| compound | space group | system | theory | remark | result |
|---|---|---|---|---|---|
| Gd3SbO3 | C2/m | interstitial Sb, in the growth that favours it most | ML-r2SCAN with HSE06 band edges | further charges may be stable | energy of defect formation with the Fermi level at the gap centre 2.5 eV |
| Ag2ZnSiTe2Se2 | C2 | Se-site vacancy (V_Se), at the allowed chemical potentials that minimize its formation energy | ML-r2SCAN+rVV10 with HSE06 band edges | further charges may be stable | energy of defect formation with the Fermi level at the gap centre 1.4 eV |
| TbPO4 | I41/amd | interstitial O, in the growth that favours it most | ML-r2SCAN with HSE06 band edges | further charges may be stable | energy of defect formation with the Fermi level at the gap centre 3.2 eV |
| ordered Cs0.5Na0.5In2PS2 | P-1 | In antisite on the Na site (In_Na), at the allowed chemical potentials that minimize its formation energy | ML-r2SCAN+rVV10 with HSE06 band edges | further charges may be stable | energy of defect formation with the Fermi level at the gap centre 0.3 eV |
| Y4Hf3O12 | P-1 | F-for-O substitution (F_O), at the allowed chemical potentials that minimize its formation energy | ML-r2SCAN with HSE06 band edges | further charges may be stable | energy of defect formation with the Fermi level at the gap centre -1.2 eV |
| Ca3Zn7Sn7Sb2P14 | I-42d | Zn on Sn's site, in the growth that favours it most | ML-r2SCAN with HSE06 band edges | further charges may be stable | energy of defect formation with the Fermi level at the gap centre 0.5 eV |
| Cu3VTe4 | P-43m | Mg-for-Cu substitution (Mg_Cu), at the allowed chemical potentials that minimize its formation energy | ML-r2SCAN+rVV10 with HSE06 band edges | further charges may be stable | energy of defect formation with the Fermi level at the gap centre 1.2 eV |
| BiTaO4 | Pnna | W on Ta's site | an ML model of the study of a defect (r2SCAN, against HSE06's band edges, with one trapped carrier's self-interaction removed) | further charges may be stable | energy of formation of the defect with the Fermi energy at the gap centre, in the growth limit that favours it -0.4 eV |
| Ge2TeSe | Pm | interstitial H | an ML model of the study of a defect (r2SCAN+rVV10, against HSE06's band edges) | further charges may be stable | energy of formation of the defect with the Fermi energy at the gap centre, in the growth limit that favours it 1.3 eV |
| Al6Ga3CuAg2Te15 | C2 | Mg on Cu's site, in the growth that favours it most | ML-r2SCAN+rVV10 with HSE06 band edges | further charges may be stable | energy of defect formation with the Fermi level at the gap centre 0.5 eV |
| YPO4 | I41/amd | Y on P's site, in the growth that favours it most | ML-r2SCAN with HSE06 band edges | further charges may be stable | energy of defect formation with the Fermi level at the gap centre 2.7 eV |
| LaAsS3 | Pna21 | As vacancy, in the growth that favours it most | ML-r2SCAN+rVV10 with HSE06 band edges | further charges may be stable | energy of defect formation with the Fermi level at the gap centre 0.3 eV |
| In3GaO6 | R-3 | Be on In's site, in the growth that favours it most | ML-r2SCAN with HSE06 band edges | further charges may be stable | energy of defect formation with the Fermi level at the gap centre 2.4 eV |
| BaNb2O6 | C2/m | Nd on Ba's site, in the growth that favours it most | ML-r2SCAN with HSE06 band edges | further charges may be stable | energy of defect formation with the Fermi level at the gap centre -1.1 eV |
| YAl3N4 | Cm | Te-for-N substitution (Te_N) | an ML model of the study of a defect (r2SCAN, against HSE06's band edges) | further charges may be stable | energy of formation of the defect with the Fermi energy at the gap centre, in the growth limit that favours it 2.0 eV |
| BaMgO2 | Cmcm | Nd-for-Ba substitution (Nd_Ba), at the allowed chemical potentials that minimize its formation energy | ML-r2SCAN with HSE06 band edges | further charges may be stable | energy of defect formation with the Fermi level at the gap centre -0.8 eV |
| Cu2TiO5 | C2/m | Cl-for-O substitution (Cl_O) | an ML model of the study of a defect (r2SCAN, against HSE06's band edges) | further charges may be stable | energy of formation of the defect with the Fermi energy at the gap centre, in the growth limit that favours it 1.3 eV |
| Ag2MgGeS4 | I-4 | Sb-for-Ge substitution (Sb_Ge), at the allowed chemical potentials that minimize its formation energy | ML-r2SCAN with HSE06 band edges | further charges may be stable | energy of defect formation with the Fermi level at the gap centre 0.9 eV |
| Na3Cr2TiS6 | C2/m | Cr-site vacancy (V_Cr), at the allowed chemical potentials that minimize its formation energy | ML-r2SCAN with HSE06 band edges | further charges may be stable | energy of defect formation with the Fermi level at the gap centre 1.3 eV |
| Be4ZrN4 | Cmcm | Se-for-Zr substitution (Se_Zr) | an ML model of the study of a defect (r2SCAN, against HSE06's band edges) | further charges may be stable | energy of formation of the defect with the Fermi energy at the gap centre, in the growth limit that favours it 4.6 eV |
| RbNbB2O6 | Pc | H interstitial defect (H_i) | an ML model of the study of a defect (r2SCAN, against HSE06's band edges) | further charges may be stable | energy of formation of the defect with the Fermi energy at the gap centre, in the growth limit that favours it -0.1 eV |
| TlNb3O8 | Cmm2 | interstitial Nb, in the growth that favours it most | ML-r2SCAN with HSE06 band edges | further charges may be stable | energy of defect formation with the Fermi level at the gap centre -0.1 eV |
| weberite Ca2Sb2O7 | - | Co-for-Sb substitution (Co_Sb), at the allowed chemical potentials that minimize its formation energy | ML-r2SCAN with HSE06 band edges | further charges may be stable | energy of defect formation with the Fermi level at the gap centre 1.8 eV |
| Hg2CdTe3 | Cc | Sb interstitial defect (Sb_i) | an ML model of the study of a defect (r2SCAN+rVV10, against HSE06's band edges) | further charges may be stable | energy of formation of the defect with the Fermi energy at the gap centre, in the growth limit that favours it 1.5 eV |